1. bilayer NbOCl2: ML-r²SCAN+rVV10 (remark: this method failed a lab check) separation work 0.218 J/m^2
2. Si–B–Ge–O glass (21 at.% Si, 9.8 at.% B, 4.2 at.% Ge and 65 at.% O): ML-r²SCAN with HSE06's shift (remark: a learned potential made the glass; this method failed a lab check) predicted Tauc optical gap 6.64 eV
3. bilayer FeBr3: ML-r²SCAN+rVV10 (remark: this method failed a lab check) separation work 0.202 J/m^2
4. NiB2 (space group P6/mmm): ML-LDA incompressibility 287 GPa
5. Cd6N5F (space group P6/mmm): ML-HSE predicted bandgap energy 0.03 eV
6. ordered Ba1.5Sr0.5Ge (1 0 -1) surface (space group P21/m): ML-r²SCAN ΔE_CO* (r2SCAN) -1.26 eV
7. C2H5RbN3O4PS (space group P-1): ML-r²SCAN+rVV10 effective mass of a hole (m*_h) 13.4 mₑ
8. Cs2Rb2C5Se2 (0 0 1) surface (space group Pnma): ML-r²SCAN ionization potential 3.34 eV
9. Zr4CoSe8 (2-1-11) surface (space group P-31m): ML-r²SCAN ΔE_OH* (r2SCAN) -0.85 eV
10. Rh(110) on top of Bi2GeO5(100): ML-r²SCAN+rVV10 with HSE06 band edges (remark: this method failed a lab check) n-type Schottky barrier 1.14 eV
11. CaVF4 (space group I41md): ML-r²SCAN+U formation energy -3.57 eV/atom
12. Ba2ZnO3(001)/tetragonal BaTiO3(100): ML-r²SCAN+rVV10 with HSE06 band edges valence-band edge of the film above that of the substrate -0.24 eV
13. Ga2O3 (0 1 0) surface (space group Pna21), from the bulk band edges: ML-HSE ionization potential 9.08 eV
14. C5H5BO4 (space group P21/c): ML-r²SCAN+rVV10 predicted bandgap energy 3.57 eV
15. SrTa3Fe2Si3 (space group C222): ML-r²SCAN G 80 GPa
16. SSnSe (1 0 0) surface (space group P21/c): ML-r²SCAN surface formation energy 0.05 J/m^2
17. Cr5Sb4 (space group I4/m), (110) surface: ML-GGA-PBEsol work function Φ 4.56 eV
18. LaIn8 (space group I4/mmm), (103) surface: ML-GGA-PBEsol work function Φ 3.89 eV
19. Mg3InP3 (space group Pnma), Vac_P: ML-DD-RSH-CAM (remark: further charges may be stable) (0/+1) CTL above the VBM 1.39 eV
20. Cs2Cu(TeO3)2 (space group R-3m): ML-HSE predicted bandgap energy 3.28 eV
21. CoRu3 (space group P-3m1): ML-r²SCAN incompressibility 293 GPa
22. Ta–Hf–Zr–Al–O glass (16.5 at.% Ta, 6.5 at.% Hf, 5 at.% Zr, 3.1 at.% Al and 68.9 at.% O): ML-r²SCAN+rVV10 (remark: a learned potential made the glass) mass density (ρ) 7.41 g cm⁻³
23. 1L-SnO on a Hf(0001) electrode: ML-r²SCAN+rVV10 unrelaxed separation energy per unit area 1.58 J/m^2
24. LaAlO3 (11-20) surface (space group R-3c), from the bulk band edges: ML-r²SCAN ionization potential 6.75 eV
25. InSe glass (atomic ratio In:Se = 28:72): ML-r²SCAN+rVV10 (remark: a learned potential made the glass) mass density (ρ) 5.18 g cm⁻³
26. Lu4NiAu3Pb4 (space group P-43m): ML-r²SCAN formation energy -0.63 eV/atom
27. La6TeO12 (space group R-3): ML-r²SCAN incompressibility 129 GPa
28. Mg4Zn3In (space group P4/mmm): ML-r²SCAN Drude plasma energy ħΩ_p 8.53 eV
29. TaBi2 (0 0 1) surface (space group I4/mmm): an ML model of the study of adsorption in HSE06 (starting from r²SCAN's structures) adsorption energy E_ads of H at the HSE06 level 0.16 eV
30. Y8LuIn3Ga12O36 (space group P-42c): ML-r²SCAN high-frequency dielectric constant ε_∞ (r2SCAN) 4.01
31. BaWTeO5F2 (space group P21/c), C_O: ML-DD-RSH-CAM (remark: further charges may be stable) (-1/0) CTL above the VBM 3.91 eV
32. Na3CuO3 (space group P-1): ML-r²SCAN electron effective mass 4.6 mₑ